* GaO<sub>5</sub>SbSr [C2/c], tellurium substitutional on antimony (Te<sub>Sb</sub>): ML-r2SCAN with HSE06 band edges (remark: further charges may be stable) transition level ε(1+/0) measured from the VBM 3.6 eV
* CuO<sub>48</sub>Sb<sub>31</sub> [P1], missing oxygen atom (v<sub>O</sub>): ML-HSE06 (remark: further charges may be stable) transition level ε(1+/0) measured from the VBM 1.3 eV
* As<sub>3</sub>GaZn [Pnn2], antisite zinc on the gallium sublattice (Zn<sub>Ga</sub>): ML-DD-RSH-CAM (remark: further charges may be stable) transition level ε(1+/0) measured from the VBM 0.0 eV
* hafnium dioxide [P4<sub>2</sub>/mnm], native hafnium interstitial (Hf<sub>i</sub>): ML-HSE06 (remark: further charges may be stable) transition level ε(1+/0) measured from the VBM 4.9 eV
* Ag4P3Se4 [P-1], Mg on Ag's site: ML-r2SCAN with HSE06 band edges (remark: further charges may be stable) transition level ε(1+/0) measured from the VBM 1.6 eV
* MgO<sub>6</sub>Pa<sub>2</sub> [Pnnm], niobium substitutional on protactinium (Nb<sub>Pa</sub>): ML-DD-RSH-CAM (remark: further charges may be stable) transition level ε(1+/0) measured from the VBM 4.2 eV
* Na<sub>3</sub>O<sub>3</sub>Sb [I-43m], carbon substitutional on oxygen (C<sub>O</sub>): ML-r2SCAN with HSE06 band edges (remark: further charges may be stable) transition level ε(1+/0) measured from the VBM 2.0 eV
* ZnInGaO4 [Cmcm], Pm on Zn's site: ML-HSE06 (remark: further charges may be stable; 4f levels left out) transition level ε(1+/0) measured from the VBM 2.7 eV
* GaInP<sub>2</sub> [P-4m2], native phosphorus interstitial (P<sub>i</sub>): ML-HSE06 (remark: further charges may be stable) transition level ε(1+/0) measured from the VBM 0.9 eV
* GaInS<sub>3</sub> [Cmc2<sub>1</sub>], germanium substitutional on gallium (Ge<sub>Ga</sub>): ML-r2SCAN+rVV10 with HSE06 band edges (remark: further charges may be stable) transition level ε(1+/0) measured from the VBM 2.3 eV
* LaO<sub>6</sub>Si<sub>3</sub> [Cmmm], chlorine substitutional on oxygen (Cl<sub>O</sub>): ML-DD-RSH-CAM (remark: further charges may be stable) transition level ε(1+/0) measured from the VBM 2.9 eV
* dicalcium germanide [Fm-3m], antimony substitutional on germanium (Sb<sub>Ge</sub>): ML-HSE06 (remark: further charges may be stable) transition level ε(1+/0) measured from the VBM 1.0 eV